Surrogate-model predictions

A substitutional Fe impurity at the Cd site adjacent to interstitial Li (Fe_Cd–Li_i) in CdTe was studied in ML-predicted HSE, where its binding energy of the complex (energy cost of separating the pair) for Fe_Cd[0] + Li_i[+] → (Fe_Cd-Li_i)[+] equals 0.11 eV.